Compound, Space group, Functional, Hole eff. mass [mₑ]
Fr₂SrZrSeCl₁₂, No. 225, ML-r2SCAN+rVV10, 3.4
RbNaRe₂O₈, No. 164, ML-r2SCAN+rVV10, 5.8
KSnBrF₂, No. 11, ML-r²SCAN, 1.78
Li₂AgBr₃, No. 92, ML-r2SCAN+rVV10, 2.42
K₂YPuTe₄, No. 10, ML-r2SCAN+rVV10, 0.81
RbLiYBr₅, No. 25, ML-r2SCAN+rVV10, 2.93
Cs₃BaCa₂I₉, No. 164, ML-r2SCAN+rVV10, 1.69
RaZn₂Y₆O₁₂, No. 82, ML-r²SCAN, 2.35
NiAsO₂, No. 1, ML-r2SCAN+U, 2.52
K₄Zr₃Cu₄PbSe₁₂, No. 63, ML-r2SCAN+rVV10, 0.86
Na2BaP2S6·8H2O, C2/c, ML-r2SCAN+rVV10, 10.0
LiSiTaO₅, No. 14, ML-r²SCAN, 3.8